Estimated by a model fitted to DFT

## tetragonal zirconium silicon selenide (001) grown on wurtz-stannite Cu₂CdSiS₄ (010)
estimated r²SCAN+rVV10 results
remark: this method failed a lab check: work of separation
work of separation: 0.29 J/m²

## orthorhombic perovskite SRO (010) grown on tetragonal zinc germanium arsenide (100)
estimated r²SCAN+rVV10 results
remark: this method failed a lab check: work of separation
work of separation: 2.07 J/m²

## Pbcn Rh2O3(100) on P-3m1 MgO2H2(0001)
estimated r²SCAN+rVV10 results
work of separation: 0.9 J/m²

## antifluorite potassium sulfide (111) grown on rhombohedral magnesium titanate (0001)
estimated r²SCAN+rVV10 results
work of separation: 1.36 J/m²

## NiAs-type rhodium monotelluride (101̄0) grown on hcp osmium (0001)
estimated r²SCAN+rVV10 results
work of separation: 2.74 J/m²

## I41/amd WB(001) on P63/mmc Os(0001)
estimated r²SCAN+rVV10 results
work of separation: 5.31 J/m²

## osmium (0001)/zirconia (110) (polar orthorhombic hafnia structure) interface
estimated r²SCAN+rVV10 results
remark: this method failed a lab check: a work of adhesion's change between two substrates
work of separation: 1.97 J/m²

## body-centered tetragonal indium (110) grown on CsCl-type SmRh (110)
estimated r²SCAN+rVV10 results
work of separation: 1.95 J/m²

## C2/m As2Te3(201) on Fm-3m MnS(100)
estimated r²SCAN+rVV10 results
work of separation: 0.42 J/m²

## hexagonal cobalt (101̄1) grown on zircon-type calcium chromate (101)
estimated r²SCAN+rVV10 results
remark: this method failed a lab check: work of separation
work of separation: 1.66 J/m²

## cubic ruthenium aluminide (111) grown on cubic LaCd (111)
estimated r²SCAN+rVV10 results
work of separation: 3.76 J/m²

## Sn(100) on LaGaO3(010) (orthorhombic perovskite structure)
estimated r²SCAN+rVV10 results
remark: this method failed a lab check: a work of adhesion's change between two substrates
work of separation: 1.37 J/m²